crystal	symmetry	theory	Drude plasma frequency [eV]
tetragonal Ba<sub>4</sub>Sr<sub>3</sub>Ca<sub>2</sub>Au<sub>6</sub>	#127	ML-DFT (r2SCAN)	2.28
orthorhombic Y<sub>2</sub>MgAl<sub>2</sub>	#65	ML-DFT (r2SCAN)	3.71
Hg2AuSe4	P-4m2	ML-r2SCAN+rVV10	2.84
tetragonal Ca<sub>2</sub>Cr<sub>8</sub>Ni<sub>14</sub>Ge<sub>9</sub>	#124	ML-DFT (r2SCAN)	1.55
orthorhombic La<sub>3</sub>In<sub>6</sub>Sn<sub>13</sub>Bi<sub>12</sub>Te<sub>8</sub>	#47	ML-r2SCAN+rVV10	2.94
triclinic Zn<sub>5</sub>RhPt<sub>2</sub>	#1	ML-DFT (r2SCAN)	5.03
Ni2Pd9Ag	P4/mmm	ML-DFT (r2SCAN)	5.21
cubic LaSi<sub>4</sub>MoPd<sub>3</sub>	#225	ML-DFT (r2SCAN)	3.11
orthorhombic YPdAl<sub>3</sub>	#62	ML-DFT (r2SCAN)	3.70
orthorhombic Sc<sub>2</sub>Zr<sub>2</sub>Ge<sub>3</sub>Se	#63	ML-DFT (r2SCAN)	2.64
Sr2CoPtBi4	P-3m1	ML-r2SCAN+rVV10	2.97
tetragonal CeCoSi<sub>3</sub>	#107	ML-DFT (r2SCAN)	2.66
tetragonal SrFe<sub>2</sub>P<sub>2</sub>	#139	ML-DFT (r2SCAN)	1.17
hexagonal Zr<sub>5</sub>CdSb<sub>3</sub>	#193	ML-DFT (r2SCAN)	2.45
tetragonal Co<sub>5</sub>PdPt<sub>2</sub>	#139	ML-DFT (r2SCAN)	6.04
tetragonal Sc<sub>2</sub>CaS	#123	ML-DFT (r2SCAN)	2.68
stibiopalladinite (Pd<sub>5</sub>Sb<sub>2</sub>)	-	ML-DFT (r2SCAN)	3.04
monoclinic MnIrSe<sub>4</sub>	#10	ML-r2SCAN+rVV10	2.49
LuGeGa2	P4/nmm	ML-DFT (r2SCAN)	5.93
monoclinic Sr<sub>8</sub>Rh<sub>5</sub>Ir	#9	ML-DFT (r2SCAN)	1.85
orthorhombic SmGaSb<sub>2</sub>	#20	ML-r2SCAN+rVV10	3.54
CaMg2Al2Cu5	P4/mmm	ML-DFT (r2SCAN)	6.18
rhombohedral Sc<sub>4</sub>Al<sub>6</sub>Ag<sub>4</sub>Pt<sub>11</sub>	#166	ML-DFT (r2SCAN)	3.49
monoclinic Sc<sub>6</sub>CoAl<sub>3</sub>	#11	ML-DFT (r2SCAN)	1.55